Estimates, from a fitted model

Columns: ML-estimated forbidden gap [eV]; ML-estimated volume per atom [Å³]; ML-estimated highest optical mode frequency [cm-1]; ML-estimated enthalpy of formation [eV atom⁻¹]; ML-estimated modulus of rigidity [gigapascals]
NaBiBr₄O₁₂: 4.0 15.45 858 -0.33 16
NiSb₀.₈₅Ta₀.₁₅O₃: 2.7 11.49 759 -1.59 70
Lu₀.₉Nd₀.₁VO₄: 3.7 13.11 901 -3.15 53
Y5Si8Ni2Sb2P8: 0.42 19.47 457 -0.78 54
Te₀.₉W₀.₁O₂: 3.4 14.52 860 -1.24 25
CaZrAg₂Se₄: 1.4 23.8 244 -1.14 18
Cr0.99V0.01N0.81O0.16: 0.55 9.08 626 -0.84 150
Ba₄Sb₃O₈Cl: 3.2 20.9 710 -2.40 21